Estimated by a model fitted to DFT

{"formula": "IrO2(100) (P42/mnm) deposited on Nb3B2(111) (P4/mbm)", "xc": "surrogate r2SCAN+rVV10", "work of separation (WoS) [J m-2]": 4.99}
{"formula": "HfRu(110) (Pm-3m) deposited on BN(0001) (P63/mmc)", "xc": "surrogate r2SCAN+rVV10", "remark": "this method failed a lab check: work of separation", "work of separation (WoS) [J m-2]": 0.69}
{"formula": "MgV2O6(001) (C2/m) deposited on AlP(110) (F-43m)", "xc": "surrogate r2SCAN+rVV10", "work of separation (WoS) [J m-2]": 0.71}
{"formula": "IrGe4(10-10) (P3121) deposited on WC(10-10) (P-6m2)", "xc": "surrogate r2SCAN+rVV10", "work of separation (WoS) [J m-2]": 2.67}
{"formula": "PtCoO2(0001) (R-3m) deposited on LaPt2(111) (Fd-3m)", "xc": "surrogate r2SCAN+rVV10", "work of separation (WoS) [J m-2]": 4.82}
{"formula": "TbMg(100) (Pm-3m) deposited on RbLaS2(0001) (R-3m)", "xc": "surrogate r2SCAN+rVV10", "remark": "this method failed a lab check: work of separation", "work of separation (WoS) [J m-2]": 0.41}
{"formula": "Fm-3m NdS(100) on P213 CoSi(100)", "xc": "surrogate r2SCAN+rVV10", "work of separation (WoS) [J m-2]": 2.01}
{"formula": "Pm-3m YAg(110) on P6/mmm ZrB2(11-20)", "xc": "surrogate r2SCAN+rVV10", "work of separation (WoS) [J m-2]": 2.97}